Estimated by a model fitted to DFT

Sr (111)/Sr-terminated SrMoO₃ (001) (cubic perovskite type); ML-estimated r2SCAN+rVV10 (remark: this method has passed no lab check, and failed one on pairs that react); work of separation W_sep: 0.92 J/m2
Ca₃BN₃ (110) [P4/mmm] covered by HfSi (110) [Pnma]; ML-estimated r2SCAN+rVV10 (remark: this method failed a lab check: work of separation); work of separation W_sep: 1.88 J/m2
PrOI (001) [P4/nmm] covered by TaN (100) [Fm3̄m]; ML-estimated r2SCAN+rVV10 (remark: this method failed a lab check: work of separation); work of separation W_sep: 0.37 J/m2
TaAs (001) [I4₁md] covered by Cr₃C (001) [Pnma]; ML-estimated r2SCAN+rVV10; work of separation W_sep: 5.33 J/m2
BN (110) [F4̄3m] covered by Ag (111) [Fm3̄m]; ML-estimated r2SCAN+rVV10 (remark: this method failed a lab check: work of separation); work of separation W_sep: 0.8 J/m2
Ti₂C (111) [Fd3̄m] covered by LaB₆ (111) [Pm3̄m]; ML-estimated r2SCAN+rVV10; work of separation W_sep: 3.82 J/m2
PdHg (101) [P4/mmm] covered by PtIn₂ (111) [Fm3̄m]; ML-estimated r2SCAN+rVV10; work of separation W_sep: 1.68 J/m2
TiIr₃ (111) [Pm3̄m] covered by Ti (101̄1) [P6₃/mmc]; ML-estimated r2SCAN+rVV10; work of separation W_sep: 5.59 J/m2
SnF₃ (110) [Fm3̄m] covered by Zn₂SnO₄ (010) [Imma] [spinel (110)]; ML-estimated r2SCAN+rVV10; work of separation W_sep: 1.68 J/m2
NiAl (110)/MoN-terminated MoN (112̄0) (δ-MoN type); ML-estimated r2SCAN+rVV10 (remark: this method has passed no lab check, and failed one on pairs that react); work of separation W_sep: 2.8 J/m2
I4/mmm WSi2(101) on Im-3m Li(100); ML-estimated r2SCAN+rVV10; work of separation W_sep: 2.32 J/m2
NdSe (100) [Fm3̄m] covered by LaB₆ (111) [Pm3̄m]; ML-estimated r2SCAN+rVV10; work of separation W_sep: 1.24 J/m2
Fd-3m LaMg2(100) on I-42d CuPN2(101); ML-estimated r2SCAN+rVV10 (remark: this method failed a lab check: work of separation); work of separation W_sep: 3.46 J/m2
Ga (010)/Sr-terminated SrHfO₃ (101) (orthorhombic perovskite type); ML-estimated r2SCAN+rVV10 (remark: this method failed a lab check: a work of adhesion's change between two substrates); work of separation W_sep: 0.91 J/m2
P21/c Pd7Se2(001) on F-43m BeTe(110); ML-estimated r2SCAN+rVV10 (remark: this method failed a lab check: work of separation); work of separation W_sep: 1.16 J/m2
P4/mmm CoPt(001) on R-3c NdAlO3(01-12); ML-estimated r2SCAN+rVV10 (remark: this method failed a lab check: work of separation); work of separation W_sep: 2.06 J/m2
CsPbF₃ (100) [Pm3̄m] covered by In (001) [I4/mmm]; ML-estimated r2SCAN+rVV10 (remark: this method failed a lab check: work of separation); work of separation W_sep: 0.37 J/m2
NaBiO₃ (0001) [R3̄] covered by TaSi₂ (0001) [P6₄22]; ML-estimated r2SCAN+rVV10 (remark: this method failed a lab check: work of separation); work of separation W_sep: 4.6 J/m2
MgTe (112̄0) [P6₃mc] covered by RbLuSe₂ (0001) [R3̄m]; ML-estimated r2SCAN+rVV10; work of separation W_sep: 0.23 J/m2
HoTl (111) [Pm3̄m] covered by DyH₂ (110) [Fm3̄m]; ML-estimated r2SCAN+rVV10; work of separation W_sep: 1.51 J/m2
R32 Ni3S2(10-11) on Cmcm Pd3Te2(110); ML-estimated r2SCAN+rVV10; work of separation W_sep: 1.22 J/m2
Cr₃C (011) [Pnma] covered by Ir₂Si (010) [Pnma]; ML-estimated r2SCAN+rVV10; work of separation W_sep: 5.21 J/m2
Ag₂SiS₃ (101̄) [P2₁/c] covered by WSe₂ (0001) [P6₃/mmc]; ML-estimated r2SCAN+rVV10; work of separation W_sep: 0.25 J/m2
ZrS₂ (0001) [P3̄m1] covered by LaPt₂ (111) [Fd3̄m]; ML-estimated r2SCAN+rVV10 (remark: this method failed a lab check: work of separation); work of separation W_sep: 1.62 J/m2